tetragonal GdNiIn5 (P4/mmm) by ML-r2SCAN meta-GGA → B_0 71 GPa
GaAlSbSe (P-3m1) by ML-r2SCAN meta-GGA → B_0 26 GPa
hexagonal W2Cu3P (P63/mmc) by ML-r2SCAN meta-GGA → B_0 249 GPa
cubic MgInNb (F-43m) by ML-r2SCAN meta-GGA → B_0 84 GPa
rhombohedral Y5Sc3Si2Te2S2 (R-3m) by ML-r²SCAN+rVV10 → B_0 78 GPa
cubic Co3BeAl4 (Fm-3m) by ML-r2SCAN meta-GGA → B_0 163 GPa
rhombohedral Sr2MnTiO6 (R3) by ML-r2SCAN meta-GGA → B_0 170 GPa
tetragonal Nb4CoGe (P4/mcc) by ML-DFT (PBEsol) → B_0 205 GPa
monoclinic ScGaAl2S6 (C2/c) by ML-r2SCAN meta-GGA → B_0 66 GPa
trigonal Cs2CeGdS4 (P-3m1) by ML-r²SCAN+rVV10 → B_0 45 GPa
trigonal ScIn3Te6 (P-31c) by ML-r2SCAN meta-GGA → B_0 15 GPa
orthorhombic La2Zn2In (Cmmm) by ML-r2SCAN meta-GGA → B_0 53 GPa
Sm3AlTe6 (Cmc21) by ML-r²SCAN+rVV10 → B_0 45 GPa
cubic NaHf3N4 (Pm-3m) by ML-r2SCAN meta-GGA → B_0 240 GPa
tetragonal NdCo2B2C (I4/mmm) by ML-r2SCAN meta-GGA → B_0 177 GPa
tetragonal Sc2Ga (P4/nmm) by ML-r2SCAN meta-GGA → B_0 73 GPa